# Values estimated by a neural network

* Sc3GdO6 (Pbca): ML-HSE estimated band gap Eg 5.56 eV
* C9H11Cl2NbO2 (C2/m): ML-HSE estimated band gap Eg 3.08 eV
* SnMg2SiAs4 (I-4): ML-GW (G0W0@r2SCAN) estimated band gap Eg 2.11 eV
* MoGa6O12 (R-3): ML-DD-r2SCANH with spin-orbit coupling estimated band gap Eg 4.28 eV
* Ti3RbN7 (Pmmn): ML-HSE estimated band gap Eg 0.64 eV
* ReInLaSrO6 (R3): ML-HSE estimated band gap Eg 2.74 eV
* K4MnGa3O12H4 (P-4): ML-HSEsol estimated band gap Eg 2.20 eV
* Au3InPdSb (P21/m): ML-HSE estimated band gap Eg 0.00 eV
* FSb2P (R3m): ML-HSE estimated band gap Eg 0.32 eV
* Ta2ZrO7 (P2_1/c): ML-HSE estimated band gap Eg 4.62 eV
* Sc3Sr2Si3N4 (P-3m1): ML-HSE estimated band gap Eg 0.00 eV
* NdH3CSeO7 (P-1): ML-HSE (remark: 4f levels left out) estimated band gap Eg 6.13 eV
* Ag9Mg10Li6As5Se30 (P1): ML-HSE estimated band gap Eg 1.63 eV
* PaHTeS (R3m): ML-DD-r2SCANH with spin-orbit coupling estimated band gap Eg 1.51 eV
* Mo2Te3 (Cmcm): ML-HSE estimated band gap Eg 0.00 eV
* U2YBa3O9 (Cm): ML-HSE estimated band gap Eg 2.34 eV
* Tb3NTe3 (P2_1/c): ML-GW (G0W0@r2SCAN) (remark: 4f levels left out) estimated band gap Eg 2.20 eV
* Fe6Sr2BaO12 (P2_1): ML-HSE estimated band gap Eg 4.26 eV
* SnMgAg2S4 (I-42m): ML-HSE estimated band gap Eg 1.75 eV
* CaMg4In5 (P4/mmm): ML-HSE estimated band gap Eg 0.00 eV
* In2AgAsS2 (C2/m): ML-HSE estimated band gap Eg 0.73 eV
* GaInZnCu2S5 (C222_1): ML-HSE estimated band gap Eg 1.85 eV
* NiVMgF7 (P2_1/m): ML-HSE estimated band gap Eg 3.53 eV
* SnAg2BaS4 (I222): an ML model of an optimally tuned hybrid with spin-orbit coupling estimated band gap Eg 1.82 eV